Machine-learning estimates, not calculations

crystal, method, remark, result
MnAs(10-10) (P63/mmc) on top of TlInS2(0001) (P63/mmc), ML-predicted r2SCAN+rVV10, this method failed a lab check: work of separation, work of separation (WoS) 0.39 J/m²
Pb(100) (Fm-3m) on top of Mg(10-11) (P63/mmc), ML-predicted r2SCAN+rVV10, -, work of separation (WoS) 1.11 J/m²
Sc3InN(111) (Pm-3m) on top of InN(11-20) (P63mc), ML-predicted r2SCAN+rVV10, this method failed a lab check: work of separation, work of separation (WoS) 3.31 J/m²
Fm-3m YSe(100) on Pnma Co2Si(100), ML-predicted r2SCAN+rVV10, -, work of separation (WoS) 2.78 J/m²
Sr2Nb5O9(001) (P4/mmm) on top of RbErS2(0001) (R-3m), ML-predicted r2SCAN+rVV10, this method failed a lab check: work of separation, work of separation (WoS) 0.38 J/m²
SrO2(001) (I4/mmm) on top of HfO2(001) (Pbca), ML-predicted r2SCAN+rVV10, -, work of separation (WoS) 1.39 J/m²
PtSb(10-11) (P63/mmc) on top of TiO(20-1) (C2/m), ML-predicted r2SCAN+rVV10, -, work of separation (WoS) 3.57 J/m²
Cu3VSe4(110) (P-43m) on top of ScF3(110) (Pm-3m), ML-predicted r2SCAN+rVV10, -, work of separation (WoS) 0.54 J/m²
AuSn(0001) (P63/mmc) on top of WSe2(0001) (P63/mmc), ML-predicted r2SCAN+rVV10, this method failed a lab check: work of separation, work of separation (WoS) 0.49 J/m²
P6/mmm TaB2(10-12) on R32 Ni3S2(10-11), ML-predicted r2SCAN+rVV10, -, work of separation (WoS) 2.75 J/m²
NiB(111) (Cmcm) on top of ZnV2O6(001) (C2/m), ML-predicted r2SCAN+rVV10, this method failed a lab check: work of separation, work of separation (WoS) 0.87 J/m²
YPd3(111) (Pm-3m) on top of Ti5Al2C3(0001) (R-3m), ML-predicted r2SCAN+rVV10, -, work of separation (WoS) 3.91 J/m²
BaZnOS(011) (Cmcm) on top of NaInSe2(01-12) (R-3m), ML-predicted r2SCAN+rVV10, -, work of separation (WoS) 0.56 J/m²
Pt(001) on AlN(10−10) (wurtzite structure), ML-predicted r2SCAN+rVV10, this method failed its lab check, interfacial cleavage energy 3.04 J/m²
Tb(10-10) (P63/mmc) on top of WC(10-10) (P-6m2), ML-predicted r2SCAN+rVV10, -, work of separation (WoS) 4.26 J/m²
Fm-3m Au(110) on R-3m MoB2(01-12), ML-predicted r2SCAN+rVV10, -, work of separation (WoS) 2.81 J/m²
PtSn(10-10) (P63/mmc) on top of CaZnF4(101) (I41/a), ML-predicted r2SCAN+rVV10, this method failed a lab check: work of separation, work of separation (WoS) 0.76 J/m²
Co2AlSi2(01-11) (P-3m1) on top of LaSe(100) (Fm-3m), ML-predicted r2SCAN+rVV10, -, work of separation (WoS) 1.59 J/m²
MnIr(101) (P4/mmm) on top of Zn(0001) (P63/mmc), ML-predicted r2SCAN+rVV10, -, work of separation (WoS) 3.02 J/m²
Al4C3(0001) (R-3m) on top of SiSe2(100) (Ibam), ML-predicted r2SCAN+rVV10, -, work of separation (WoS) 0.3 J/m²
Sc(0001) on Mo2N(001) (anti-anatase structure), ML-predicted r2SCAN+rVV10, "this method has passed no lab check, and failed one on pairs that react", interfacial cleavage energy 3.82 J/m²
IrO2(110) (P42/mnm) on top of CdTe(100) (F-43m), ML-predicted r2SCAN+rVV10, this method failed a lab check: work of separation, work of separation (WoS) 1.34 J/m²
VIr3(111) (Pm-3m) on top of Nb3B4(001) (Immm), ML-predicted r2SCAN+rVV10, -, work of separation (WoS) 5.03 J/m²
P4/mbm Ta3B2(100) on P21/m TaSe3(001), ML-predicted r2SCAN+rVV10, -, work of separation (WoS) 2.11 J/m²